Values estimated by a neural network for known or invented materials

When amorphous Al53Ge23Na20Ti4 oxide is calculated with ML-r2SCAN with HSE06's shift (remark: a learned potential made the glass; this method failed a lab check), the estimated Tauc gap is 4.8 eV.
We ran ML-r2SCAN with HSE06's shift on Y₂O₃–ZrO₂–Ta₂O₅ glass (28.9 mol% Y₂O₃, 51.9 mol% ZrO₂, 19.3 mol% Ta₂O₅) (remark: a learned potential made the glass; this method failed a lab check) and found that its estimated Tauc gap is 5.0 eV.
When SiO₂–Lu₂O₃ glass (81 mol% SiO₂, 19 mol% Lu₂O₃) is calculated with ML-r2SCAN with HSE06's shift (remark: a learned potential made the glass; this method failed a lab check), the estimated Tauc gap is 6.4 eV.
When Sb₁₃Te₃₅Se₂₁S₃₁ glass (at.%) is calculated with ML-r2SCAN with HSE06's shift (remark: a learned potential made the glass; this method failed a lab check), the estimated Tauc gap is 0.8 eV.
When Al₂O₃–SiO₂–ZrO₂ glass (34.2 mol% Al₂O₃, 34.9 mol% SiO₂, 30.9 mol% ZrO₂) is calculated with ML-r2SCAN with HSE06's shift (remark: a learned potential made the glass; this method failed a lab check), the estimated Tauc gap is 5.6 eV.
We ran ML-r2SCAN with HSE06's shift on amorphous Ge31P10As59 (remark: a learned potential made the glass; this method failed a lab check) and found that its estimated Tauc gap is 0.7 eV.
When P₂₄Te₇₆ glass (at.%) is calculated with ML-r2SCAN with HSE06's shift (remark: a learned potential made the glass; this method failed a lab check), the estimated Tauc gap is 0.6 eV.
When SiO₂–Y₂O₃–CaO–Na₂O glass (81.5 mol% SiO₂, 5.4 mol% Y₂O₃, 9.8 mol% CaO, 3.3 mol% Na₂O) is calculated with ML-r2SCAN with HSE06's shift (remark: a learned potential made the glass; this method failed a lab check), the estimated Tauc gap is 6.7 eV.
When Ti₀.₅₇Si₀.₄₃O₁.₅₈N₀.₂₈ glass is calculated with ML-r2SCAN with HSE06's shift (remark: a learned potential made the glass; this method failed a lab check), the estimated Tauc gap is 3.8 eV.
When SiO₂–K₂O–Na₂O–P₂O₅ glass (63 mol% SiO₂, 26.7 mol% K₂O, 6.2 mol% Na₂O, 4.1 mol% P₂O₅) is calculated with ML-r2SCAN with HSE06's shift (remark: a learned potential made the glass; this method failed a lab check), the estimated Tauc gap is 5.7 eV.
When Al₂O₃–SrO glass (65.3 mol% Al₂O₃, 34.7 mol% SrO) is calculated with ML-r2SCAN with HSE06's shift (remark: a learned potential made the glass; this method failed a lab check), the estimated Tauc gap is 5.4 eV.
When amorphous Ta66Ga19Hf9Al6 oxide is calculated with ML-r2SCAN with HSE06's shift (remark: a learned potential made the glass; this method failed a lab check), the estimated Tauc gap is 4.8 eV.
We ran ML-r2SCAN with HSE06's shift on TiO₂–ZrO₂–Ta₂O₅ glass (57.4 mol% TiO₂, 36.2 mol% ZrO₂, 6.4 mol% Ta₂O₅) (remark: a learned potential made the glass; this method failed a lab check) and found that its estimated Tauc gap is 4.2 eV.
When amorphous Ge58S42 is calculated with ML-r2SCAN with HSE06's shift (remark: a learned potential made the glass; this method failed a lab check), the estimated Tauc gap is 0.6 eV.
We ran ML-r2SCAN with HSE06's shift on amorphous Cu51Nb49 oxide (remark: a learned potential made the glass; this method failed a lab check) and found that its estimated Tauc gap is 3.8 eV.
When Sb₂₉Se₆₇S₄ glass (at.%) is calculated with ML-r2SCAN with HSE06's shift (remark: a learned potential made the glass; this method failed a lab check), the estimated Tauc gap is 1.2 eV.
When amorphous Ta71B29 oxide is calculated with ML-r2SCAN with HSE06's shift (remark: a learned potential made the glass; this method failed a lab check), the estimated Tauc gap is 4.8 eV.
When Hf₀.₄₄Zr₀.₄₄La₀.₁₂O₁.₄₁N₀.₃₅ glass is calculated with ML-r2SCAN with HSE06's shift (remark: a learned potential made the glass; this method failed a lab check), the estimated Tauc gap is 3.7 eV.
We ran ML-r2SCAN with HSE06's shift on Si₆₁As₈Se₃₁ glass (at.%) (remark: a learned potential made the glass; this method failed a lab check) and found that its estimated Tauc gap is 1.6 eV.
When ZrO₂–P₂O₅–Lu₂O₃–SiO₂ glass (50 mol% ZrO₂, 20.4 mol% P₂O₅, 11.2 mol% Lu₂O₃, 18.4 mol% SiO₂) is calculated with ML-r2SCAN with HSE06's shift (remark: a learned potential made the glass; this method failed a lab check), the estimated Tauc gap is 5.6 eV.
We ran ML-r2SCAN with HSE06's shift on Ge₅₂Te₇Se₄₁ glass (at.%) (remark: a learned potential made the glass; this method failed a lab check) and found that its estimated Tauc gap is 0.7 eV.
We ran ML-r2SCAN with HSE06's shift on amorphous Te81P19 oxide (remark: a learned potential made the glass; this method failed a lab check) and found that its estimated Tauc gap is 3.6 eV.
When As₂₃Te₄₉Se₂₈ glass (at.%) is calculated with ML-r2SCAN with HSE06's shift (remark: a learned potential made the glass; this method failed a lab check), the estimated Tauc gap is 0.8 eV.
When ZrO₂–Y₂O₃–SiO₂ glass (85.1 mol% ZrO₂, 10.5 mol% Y₂O₃, 4.4 mol% SiO₂) is calculated with ML-r2SCAN with HSE06's shift (remark: a learned potential made the glass; this method failed a lab check), the estimated Tauc gap is 5.2 eV.
When amorphous S27Ge19Se31Nb23 is calculated with ML-r2SCAN with HSE06's shift (remark: a learned potential made the glass; this method failed a lab check), the estimated Tauc gap is 1.6 eV.
When SnO₂–ZnO–SiO₂–WO₃ glass (56 mol% SnO₂, 19 mol% ZnO, 14 mol% SiO₂, 11 mol% WO₃) is calculated with ML-r2SCAN with HSE06's shift (remark: a learned potential made the glass; this method failed a lab check), the estimated Tauc gap is 3.2 eV.
When Ge₆₃Si₈Se₂₉ glass (at.%) is calculated with ML-r2SCAN with HSE06's shift (remark: a learned potential made the glass; this method failed a lab check), the estimated Tauc gap is 0.6 eV.
When amorphous In14Si4Te54S28 is calculated with ML-r2SCAN with HSE06's shift (remark: a learned potential made the glass; this method failed a lab check), the estimated Tauc gap is 0.7 eV.
When amorphous Hf58N42 oxide is calculated with ML-r2SCAN with HSE06's shift (remark: a learned potential made the glass; this method failed a lab check), the estimated Tauc gap is 4.2 eV.
We ran ML-r2SCAN with HSE06's shift on In₁₉As₃₉Se₄₂ glass (at.%) (remark: a learned potential made the glass; this method failed a lab check) and found that its estimated Tauc gap is 1.1 eV.
When melt-quenched amorphous AlSiZrON (32.2 at.% Al, 5.8 at.% Si, 3.3 at.% Zr, 43.5 at.% O and 15.3 at.% N) is calculated with ML-r2SCAN with HSE06's shift (remark: a learned potential made the glass; this method failed a lab check), the estimated Tauc gap is 4.5 eV.
When amorphous Si88B6Lu6 oxynitride with 45% N is calculated with ML-r2SCAN with HSE06's shift (remark: a learned potential made the glass; this method failed a lab check), the estimated Tauc gap is 5.0 eV.